| Crystal | Space group | Method | Surface formation energy [J/m²] |
|---|---|---|---|
| TmIn7O20(10-1) surface | Cm | ML-r2SCAN+rVV10 | 0.9 |
| Bi15ScO16Se8(120) surface | Cm | ML-DFT (r2SCAN) | 0.4 |